Machine-learning estimates

compound  symmetry  case  method  result
AuBa$_{4}$Ir$_{2}$  R$\bar{3}$m  -  ML-r²SCAN  cohesive energy per atom 4.05 eV/atom
Ge$_{2}$NiO$_{6}$Pb  P4$_{1}$  temp. 300 K  ML-r2SCAN+U  lattice thermal conductivity 1.65 W/mK
As$_{2}$RaTh  R$\bar{3}$m  -  ML-r2SCAN+rVV10  c-axis hole mass m$_{h}$,c 0.77 m0
LiAlGe(110) [F$\bar{4}$3m] grown on Ba$_{3}$Nb$_{2}$O$_{8}$(01$\bar{1}$2) [R$\bar{3}$m], coincidence cell 2  -  -  ML-r2SCAN+rVV10  shortest nearest-neighbor distance across the interface 1.82 Å
Hg3Te2S  Cmc21  -  ML-r2SCAN+rVV10  mass density 7.83 g/cc
F$_{3}$NaPb  R3c  -  ML-r2SCAN shifted to the HSE06 gap + SOC  589 nm refractive index 1.73
WC(11$\bar{2}$0) [P$\bar{6}$m2] grown on K$_{2}$PtS$_{2}$(001) [Immm], coincidence cell 2  -  -  ML-r2SCAN+rVV10  shortest nearest-neighbor distance across the interface 2.66 Å
Be$_{3}$Ca$_{9}$Fe$_{3}$Ge$_{12}$La$_{6}$Ti$_{5}$  P4/nmm  -  ML-r²SCAN  shear-wave speed c$_{s}$ 2.93 km/s
CuPd$_{2}$Sr$_{4}$  R$\bar{3}$m  -  ML-r²SCAN  longitudinal sound velocity 3.19 km/s
NiRh5Cu4  P4/mmm  -  ML-r²SCAN  cohesive energy with SOC 4.58 eV/atom
BP(100) [F$\bar{4}$3m]/Si(100) [Fd$\bar{3}$m] interface, coincidence cell 2  -  -  ML-r2SCAN+rVV10 with HSE06 band edges  conduction band step from the substrate to the film 0.55 eV
Cl$_{3}$CsIn  P2$_{1}$/c  -  ML-r2SCAN + SOC  hole-band spin splitting 0.00 meV
ordered LaIn$_{0.25}$Al$_{0.75}$  R$\bar{3}$m  -  ML-r²SCAN  lowest plasmon energy ħω_pl 12.0 eV
Cu$_{4}$In$_{2}$Sr$_{3}$  C2/m  -  ML-r²SCAN  universal anisotropy index A^U 0.96
Ca$_{3}$Ga$_{2}$Pd  P$\bar{3}$m1  -  ML-r²SCAN  lowest plasmon energy ħω_pl 11.6 eV
Mg4IrCu3  P4/mmm  -  ML-r²SCAN  elastic stiffness constant C$_{11}$ 139 GPa
CaGaLiN$_{2}$  C2/m  -  ML-r2SCAN shifted to the HSE06 gap  long-wavelength index of refraction 2.23
Ag$_{2}$Bi$_{2}$S$_{3}$Te  C2  temp. 300 K  ML-r2SCAN+rVV10  phonon thermal diffusivity 0.338 mm²/s
CuNb$_{3}$O$_{6}$  P6$_{3}$/mcm  -  ML-r²SCAN  700–1350 nm absorption cross section per volume of a sphere in water in the small-particle limit 3.49 μm²/μm³
ZrTi2Pd4Sb4  I-42m  -  ML-r²SCAN  band gap E$_{g}$ neglecting spin-orbit coupling (r2SCAN) 0.77 eV
Au$_{8}$PZn$_{2}$  C2/m  -  ML-r²SCAN  unscreened intraband plasma energy 5.34 eV
C$_{3}$Hf$_{5}$Sn$_{2}$  R$\bar{3}$m  -  ML-r²SCAN  ε$_{2}$^inter(0.75 eV) 27.8
Hf$_{2}$Mo$_{3}$Si$_{4}$  Fmmm  -  ML-r²SCAN  highest plasma frequency ω$_{p}$ in any direction 3.81 eV
C$_{6}$H$_{5}$F$_{2}$AgO$_{4}$S  P2$_{1}$/c  -  ML-r²SCAN  band gap E$_{g}$ neglecting spin-orbit coupling (r2SCAN) 3.45 eV